Rough figures, taken from calculations and perturbed at random.

The Ec(Mo₀.₇₅W₀.₂₅S₂) - Ec(WTeS) for the Mo₀.₇₅W₀.₂₅S₂/WTeS vdW heterojunction, according to approximate r²SCAN+rVV10 with HSE06 band edges, is -0.2 eV.
We report the approximate r²SCAN+rVV10 with HSE06 band edges Ec(GaTe) - Ec(ZrSe₃) for the GaTe/ZrSe₃ vdW heterojunction as about 1.34 eV.
The approximate r²SCAN+rVV10 with HSE06 band edges number for the Ec(MoS₂) - Ec(ZrSe₂) of the MoS₂/ZrSe₂ vdW heterojunction is about 0.2 eV.
Using approximate r²SCAN+rVV10 with HSE06 band edges, we find that the Ec(Bi₂Te₃) - Ec(PbI₂) for the Bi₂Te₃/PbI₂ vdW heterojunction is about -0.84 eV.
Approximate r²SCAN+rVV10 with HSE06 band edges puts the Ec(PdS₂) - Ec(HfSSe) for the PdS₂/HfSSe vdW heterojunction at 0.8 eV.
When ScOBr on CdBr2 is treated with approximate r²SCAN+rVV10 with HSE06 band edges, the Ec(ScOBr) - Ec(CdBr₂) is -0.01 eV.
Estimated Ec(Bi₂Te₂Se) - Ec(SnSe₂) for the Bi₂Te₂Se/SnSe₂ vdW heterojunction (approximate r²SCAN+rVV10 with HSE06 band edges): -0.3 eV.
Approximate r²SCAN+rVV10 with HSE06 band edges puts the Ec(HfS₂) - Ec(BiClTe) for the HfS₂/BiClTe vdW heterojunction at about -0.50 eV.
Question: For HfSe3 on PbI2, what is the Ec(HfSe₃) - Ec(PbI₂) in approximate r²SCAN+rVV10 with HSE06 band edges? Answer: about 0.2 eV.
Method: approximate r²SCAN+rVV10 with HSE06 band edges; property: Ec(GeH) - Ec(SiH); structure: the GeH/SiH vdW heterojunction; value: about -0.4 eV.
Question: For the LaOBr/arsenene vdW heterojunction, what is the Ec(LaOBr) - Ec(arsenene) in approximate r²SCAN+rVV10 with HSE06 band edges? Answer: about 1.17 eV.
The Ec(PtSeS) - Ec(ZrNI) obtained with approximate r²SCAN+rVV10 with HSE06 band edges for the PtSeS/ZrNI vdW heterojunction is about -0.2 eV.
As for the CdCl₂/SnS vdW heterojunction, the Ec(CdCl₂) - Ec(SnS) with approximate r²SCAN+rVV10 with HSE06 band edges comes out at -0.5 eV.
